Estimates, from a fitted model

# ML-estimated ΔH_f [eV/atom]; ML-estimated room-temperature thermal conductivity [W m⁻¹ K⁻¹]; ML-estimated compression modulus [GPa]; ML-estimated volume per atom [Å³]
TeBi2S6: -0.20 0.95 33 25.0
Ta3LaBaO10: -3.33 1.86 140 13.84
Co5La3O12: -2.27 4.27 150 11.84
Te0.91Se0.09: -0.02 1.20 20 32.8
PbCo2Gd: -0.27 10.8 100 18.08
Mg2Si0.9Ge0.1: -0.24 4.71 55 21.4
Zn2N6: 0.43 2.87 28 14.23
Y3Ta2Pt3W4: -0.44 10.8 190 18.56
Ta2V2Sr5O15: -3.17 1.59 90 14.18
CaMgO2: -3.18 14.2 130 11.57
CuC3: 0.52 22.2 80 11.65
CoCrZn: -0.05 21.4 160 12.34
Au2Eu: -0.75 24.5 68 23.2
HoRbF4: -3.97 2.21 49 16.88
Ga6Gd3K6As11: -0.76 1.60 33 26.4
FeCu2TeS2: -0.35 2.83 58 19.55
KNa3H12O8: -1.30 1.52 23 9.55
YEuO3: -3.73 4.54 150 14.49
Ga3Ca5: -0.42 10.0 34 29.9
Cu3LiO2: -0.96 2.53 80 11.55
Pm2S3 (promethium sesquisulfide): -2.36 2.05 80 22.8
Ru2Ba: 0.17 7.7 90 21.2
Ag2Sb4O11: -1.32 6.0 140 13.01
YbSeF: -2.97 2.22 78 18.75